Machine-learning estimates, not calculations

## 2H-WS2 (space group P63/mmc), nearest-neighbor pair of hafnium substituting for tungsten and a B_W substitution
estimated HSE06 results
Fermi-level-dependent binding energy at the conduction band's bottom: -1.6 eV